Machine-learning estimates, not calculations

tetragonal SrNb4O6(001) grown on cubic TiW(100) [bcc (100)] was studied in ML-r2SCAN+rVV10, where its work of separation equals 2.1 J/m².
Within ML-r2SCAN+rVV10, R-3m LiPb(10-11) on P63/mmc V2AlC(0001) is found to have a work of separation of 2.81 J/m².
Within ML-r2SCAN+rVV10, defect chalcopyrite ZnAl2Se4(001) grown on orthorhombic AgCuS(010) is found to have a work of separation of 1.12 J/m².
O-terminated PdCoO2(0001) with a Cr(110) overlayer was studied in ML-r2SCAN+rVV10 (remark: this method has passed no lab check, and failed one on pairs that react), where its work of separation equals 4.75 J/m².
hexagonal TaB2(0001) grown on rhombohedral NaInS2(10-14) was studied in ML-r2SCAN+rVV10 (remark: this method failed a lab check: work of separation), where its work of separation equals 2.27 J/m².
rock-salt TbAs(100) grown on rutile RuO2(100) was studied in ML-r2SCAN+rVV10, where its work of separation equals 2.1 J/m².
Within ML-r2SCAN+rVV10, cubic CeO2(110) grown on orthorhombic BaTiO3(010) is found to have a work of separation of 1.39 J/m².
kagome CoSn(10-10) grown on orthorhombic Ni3B(010) was studied in ML-r2SCAN+rVV10, where its work of separation equals 4.4 J/m².
Within ML-r2SCAN+rVV10, cubic TiNiSn(110) grown on PbFCl-type CaHBr(001) is found to have a work of separation of 0.27 J/m².
fcc Al(110) grown on cubic SrHg(111) was studied in ML-r2SCAN+rVV10, where its work of separation equals 1.43 J/m².
Within ML-r2SCAN+rVV10, tetragonal RbN3(101) grown on trigonal HfSe2(0001) is found to have a work of separation of 0.17 J/m².
Within ML-r2SCAN+rVV10, orthorhombic V3B4(001) grown on tetragonal ZrAl3(101) is found to have a work of separation of 4.01 J/m².
P213 CoSi(110) on P63/mmc Ho(0001) was studied in ML-r2SCAN+rVV10, where its work of separation equals 3.61 J/m².
Within ML-r2SCAN+rVV10, W-terminated W2B(001) with a Rh(001) overlayer (remark: this method has passed no lab check, and failed one on pairs that react) is found to have a work of separation of 6.66 J/m².
Within ML-r2SCAN+rVV10, Pm-3m MgAu(111) on F-43m GaAs(110) (remark: this method failed a lab check: work of separation) is found to have a work of separation of 1.12 J/m².
Within ML-r2SCAN+rVV10, tetragonal LuVO4(100) grown on cubic K2O(110) is found to have a work of separation of 1.18 J/m².
Within ML-r2SCAN+rVV10, Al(001) on VSi-ended V3Si(001) (A15 structure) (remark: this method has passed no lab check, and failed one on pairs that react) is found to have a work of separation of 3.19 J/m².
bcc Mo(110) grown on tetragonal BaMoO4(112) was studied in ML-r2SCAN+rVV10 (remark: this method failed a lab check: work of separation), where its work of separation equals 1.27 J/m².
Li3PO4(010) with an Al(111) overlayer was studied in ML-r2SCAN+rVV10 (remark: this method failed a lab check: a work of adhesion's change between two substrates), where its work of separation equals 0.51 J/m².
tetragonal TiAlN2(001) [rock salt (100)] grown on Heusler Co2MnGe(111) was studied in ML-r2SCAN+rVV10, where its work of separation equals 3.81 J/m².
tetragonal TaMoN(001) grown on rhombohedral Ga3PO7(11-20) was studied in ML-r2SCAN+rVV10 (remark: this method failed a lab check: work of separation), where its work of separation equals 2.18 J/m².
Within ML-r2SCAN+rVV10, TaN(10-10) (P-62m) grown on monoclinic TaSe3(10-1) is found to have a work of separation of 1.48 J/m².
La2O3(0001) with a Tl(0001) overlayer was studied in ML-r2SCAN+rVV10 (remark: this method failed a lab check: a work of adhesion's change between two substrates), where its work of separation equals 0.46 J/m².
Within ML-r2SCAN+rVV10, P-3m1 Pr2O2S(01-11) on R-3m TlBiS2(01-12) is found to have a work of separation of 0.75 J/m².